Learned estimates of DFT results for known or invented materials (not first-principles results).

ScGa3O6 (space group R-3) / ML-r²SCAN / low-frequency dielectric constant 15.6
NaLiP2O6 (space group Pm) / ML-r²SCAN / average electron effective mass 0.58 m_0
triclinic Nb18O53(O2) (space group P-1) / ML-r2SCAN, over all directions / average electron effective mass 3.7 m_0
hexagonal Ti2SnC (titanium tin carbide) (space group P63/mmc), (20-21) surface plane / ML-r²SCAN / r²SCAN ΔE_ads(C) 2.20 eV
Rh2Sn–AlGaAs2(001) interface / ML-r²SCAN / areal energy density of the interface 0.60 J/m²
orthorhombic Mg9Sc6FeOs2 (space group Imm2) / ML-r²SCAN / ΔEf -0.11 eV/atom
Ga0.75In0.25As–InAs0.125P0.5Sb0.375 heterointerface on In0.25Al0.75As(001) / ML-HSE06 with spin–orbit coupling (remark: this method failed a lab check) / VBO (In0.25Ga0.75As − InAs0.125P0.5Sb0.375) -0.53 eV
orthorhombic BaMgF4(010)/cubic Si(110) heterointerface, coincidence cell 3 / ML-r2SCAN+rVV10 with HSE06 band edges / VBO (BaMgF4 − Si) -6.17 eV
amorphous Hf66Fe34 oxynitride with 67% N / ML-r2SCAN+rVV10 (remark: a learned potential made the glass) / mass density ρm 9.08 g/cm³
tetragonal Ba2MgCr2O6 (space group I4/mmm) / ML-r2SCAN+U (remark: without LO-TO splitting) / highest Γ-point phonon frequency 632 cm-1
hexagonal BaAuSn (space group P-6m2), neutral point defect Va_{Au}, in the gold-rich limit / ML-r²SCAN / defect formation enthalpy ΔHf 1.33 eV
Mn3Ti on amorphous Al2O3 / ML-r²SCAN (remark: a learned potential made the glass; this method failed a lab check) / gate electrode EWF 3.89 eV